Rough figures, taken from calculations and perturbed at random

When Y-site Hf (Hf_Y) in cubic Y2O3 is calculated with approximate HSE06, the transition level above valence band (+1/0) is 5.8 eV.

We ran approximate HSE06 on a defect pair of Si-site Al and a H interstitial defect (Al_Si–H_i) in 4H-SiC (space group P6_3mc) and found that its binding energy (positive if they attract) (between neutral defects) is 3.11 eV.

When a defect pair of S-site Se and a vacancy on the Mo sublattice (Se_S–V_Mo) in 2H-MoS2 (space group P6_3/mmc) is calculated with approximate HSE06, the binding energy (positive if they attract) (Se_S(0) + v_Mo(-2) → Se_S–v_Mo(-2)) is 0.36 eV.

When Ca on Zr's site next to a vacancy of O in monoclinic ZrO2 (space group P21/c) is calculated with approximate HSE06 (remark: the host may rearrange around Ca_Zr–v_O(+2); a lower state of Ca_Zr–v_O(+2) may be missing; the host may rearrange around Ca_Zr(0)), the binding energy (positive if they attract) (Fermi level at the host's own trapped hole's level) is 0.84 eV.